{"compound": "hexagonal SnAgPr", "space_group": "P-62m, no. 189", "method": "ML-HSE06 hybrid DFT", "remark": "4f levels left out", "predicted electronic band gap [eV]": 0.00}
{"compound": "triclinic IrZn16Si15O48", "space_group": "P1, no. 1", "method": "ML-HSE06 hybrid DFT", "predicted electronic band gap [eV]": 2.44}
{"compound": "trigonal MnRbIO6", "space_group": "P312, no. 149", "method": "ML-HSE06 hybrid DFT", "predicted electronic band gap [eV]": 3.89}
{"compound": "ErYO2(SeO4)", "space_group": "C2/c", "method": "ML-HSE06 hybrid DFT", "remark": "4f levels left out", "predicted electronic band gap [eV]": 4.72}
{"compound": "tetragonal BaAg2Se2", "space_group": "I-42d, no. 122", "method": "ML-G0W0 with spin-orbit coupling", "predicted electronic band gap [eV]": 1.68}
{"compound": "KInAs4", "space_group": "Fdd2", "method": "ML-HSE06 hybrid DFT", "predicted electronic band gap [eV]": 1.35}
{"compound": "orthorhombic CuGdNaTe4", "space_group": "Pmm2, no. 25", "method": "ML-HSE06 hybrid DFT", "predicted electronic band gap [eV]": 0.00}
{"compound": "monoclinic MoNbO2", "space_group": "P21, no. 4", "method": "ML-HSE06 hybrid DFT", "predicted electronic band gap [eV]": 0.00}
{"compound": "orthorhombic Rh2Sr3Sb3", "space_group": "Cmcm, no. 63", "method": "ML-HSE06 hybrid DFT", "predicted electronic band gap [eV]": 0.00}
{"compound": "trigonal trilithium hexafluorogallate", "space_group": "P-3c1, no. 165", "method": "ML-HSE06 hybrid DFT", "predicted electronic band gap [eV]": 9.61}
{"compound": "monoclinic Hf2RaBaSe6", "space_group": "P21, no. 4", "method": "ML-HSE06 hybrid DFT", "predicted electronic band gap [eV]": 1.23}
{"compound": "orthorhombic Ga3Mn3ErS5O6", "space_group": "Pbam, no. 55", "method": "ML-HSE06 hybrid DFT", "remark": "4f levels left out", "predicted electronic band gap [eV]": 0.96}
{"compound": "orthorhombic ordered Zn0.5Cd0.5S", "space_group": "Cmc21, no. 36", "method": "ML-HSE06 hybrid DFT", "predicted electronic band gap [eV]": 2.64}
{"compound": "Nb2NiTe5", "space_group": "Cmcm", "method": "ML-HSE06 hybrid DFT", "predicted electronic band gap [eV]": 0.00}
{"compound": "monoclinic CsS2IO8", "space_group": "C2/m, no. 12", "method": "ML-G0W0 with spin-orbit coupling", "predicted electronic band gap [eV]": 5.43}
{"compound": "C6H16S6O6", "space_group": "P21/c", "method": "ML-HSE06 hybrid DFT", "predicted electronic band gap [eV]": 4.28}
{"compound": "orthorhombic InPb2LiSe4", "space_group": "Pmn21, no. 31", "method": "ML-HSE06 hybrid DFT", "predicted electronic band gap [eV]": 1.67}
{"compound": "monoclinic Be3ZnCd4Se8", "space_group": "C2, no. 5", "method": "ML-G0W0 with spin-orbit coupling", "predicted electronic band gap [eV]": 2.83}
{"compound": "LaSmN2O8", "space_group": "Amm2", "method": "ML-HSE06 hybrid DFT", "remark": "4f levels left out", "predicted electronic band gap [eV]": 5.06}
{"compound": "orthorhombic BaFe3O8Se2I", "space_group": "Pmmn, no. 59", "method": "ML-HSE06 hybrid DFT", "predicted electronic band gap [eV]": 2.75}
{"compound": "Ag2HgCl4", "space_group": "Fd-3m", "method": "ML-HSE06 hybrid DFT", "predicted electronic band gap [eV]": 2.01}
{"compound": "CaHf3Zn2W2N10", "space_group": "Pbca", "method": "ML-HSE06 hybrid DFT", "predicted electronic band gap [eV]": 2.90}
{"compound": "monoclinic C14H10FeN6O4", "space_group": "Cc, no. 9", "method": "ML-HSE06 hybrid DFT", "predicted electronic band gap [eV]": 2.65}
{"compound": "monoclinic PdCoCr2O4", "space_group": "C2/m, no. 12", "method": "ML-HSE06 hybrid DFT", "predicted electronic band gap [eV]": 1.41}
{"compound": "rhombohedral Zr6ZnCl12", "space_group": "R-3, no. 148", "method": "ML-HSE06 hybrid DFT", "predicted electronic band gap [eV]": 1.26}
{"compound": "monoclinic Gd5As2O10I", "space_group": "C2/m, no. 12", "method": "ML-HSE06 hybrid DFT", "predicted electronic band gap [eV]": 4.02}
{"compound": "CaIn2O4", "space_group": "P1", "method": "ML-HSE06 hybrid DFT", "predicted electronic band gap [eV]": 3.06}
{"compound": "monoclinic NiLa2Ge2", "space_group": "C2/m, no. 12", "method": "ML-HSE06 hybrid DFT", "predicted electronic band gap [eV]": 0.00}
{"compound": "monoclinic AuNa3F6", "space_group": "P21/c, no. 14", "method": "ML-HSE06 hybrid DFT", "predicted electronic band gap [eV]": 4.34}
{"compound": "Ga35VN36", "space_group": "P3m1", "method": "ML-HSE06 hybrid DFT", "predicted electronic band gap [eV]": 2.27}
{"compound": "monoclinic ErI3O9", "space_group": "P21/c, no. 14", "method": "ML-HSE06 hybrid DFT", "remark": "4f levels left out", "predicted electronic band gap [eV]": 5.08}
{"compound": "LiMgTiSbO6", "space_group": "R3", "method": "ML-HSE06 hybrid DFT", "predicted electronic band gap [eV]": 4.96}